Machine-learning estimates, not calculations

Task: estimate the surrogate r2SCAN+rVV10 result for Pnnm CuSe2 (001)/P6/mmm AlB2 (10-12).
Answer: interface separation energy 2.16 J m-2

Q: What does surrogate r2SCAN+rVV10 give for Sc(0001) on ZrO2(111) (baddeleyite structure) (remark: this method failed a lab check: a work of adhesion's change between two substrates)?
A: The work of interfacial separation per unit area is 2.22 J m-2.

Task: estimate the surrogate r2SCAN+rVV10 result for I4/mmm Rb2HgO2 (001)/I-42d MgGeP2 (001).
Answer: interface separation energy 0.45 J m-2

Q: What does surrogate r2SCAN+rVV10 give for P63mc GaN(10-10) on R-3m CsICl2(10-11)?
A: The interface separation energy is 1.06 J m-2.

Q: What does surrogate r2SCAN+rVV10 give for R-3c Ga2O3 (0001)/Pnma BaBr2 (001)?
A: The interface separation energy is 1.05 J m-2.

Task: estimate the surrogate r2SCAN+rVV10 result for P63/mmc MoS2 (0001)/F-43m CdS (111)B.
Answer: interface separation energy 0.33 J m-2

Q: What does surrogate r2SCAN+rVV10 give for Fddd Ag2SO4 (001)/P-3m1 MgAl2C2 (0001)?
A: The interface separation energy is 1.78 J m-2.

Task: estimate the surrogate r2SCAN+rVV10 result for Im-3m Cs(110) on R-3m KTbS2(10-14) (remark: this method failed a lab check: work of separation).
Answer: interface separation energy 0.59 J m-2

Task: estimate the surrogate r2SCAN+rVV10 result for P4/mmm K2PtCl4 (001)/F-43m BP (100).
Answer: interface separation energy 0.32 J m-2

Task: estimate the surrogate r2SCAN+rVV10 result for P21/m TiS3 (10-1)/Fd-3m Ge (111).
Answer: interface separation energy 0.92 J m-2

Q: What does surrogate r2SCAN+rVV10 give for R-3m NaInS2 (10-14)/Fm-3m Li2S (110)?
A: The interface separation energy is 0.78 J m-2.

Q: What does surrogate r2SCAN+rVV10 give for Pn-3m Ag2O (110)/R-3m KNdTe2 (10-14)?
A: The interface separation energy is 1.36 J m-2.

Q: What does surrogate r2SCAN+rVV10 give for Im-3m Ta(110) on Fd-3m YNi2(111)?
A: The interface separation energy is 3.45 J m-2.

Q: What does surrogate r2SCAN+rVV10 give for P63/mmc ScTe(10-10) on R-3m RbHoS2(0001) (remark: this method failed a lab check: work of separation)?
A: The interface separation energy is 0.27 J m-2.

Q: What does surrogate r2SCAN+rVV10 give for P-3m1 SiTe2 (01-11)/P42/mnm ZnF2 (100) (remark: this method failed a lab check: work of separation)?
A: The interface separation energy is 0.28 J m-2.

Task: estimate the surrogate r2SCAN+rVV10 result for Pbcn W2C (101)/R-3m Sr2NI (0001) (remark: this method failed a lab check: work of separation).
Answer: interface separation energy 0.65 J m-2